{"compound": "TiV2Pd6Au3", "space_group": "P321", "method": "ML-r²SCAN", "daylight transmission at 10 nm thickness [%]": 15.5}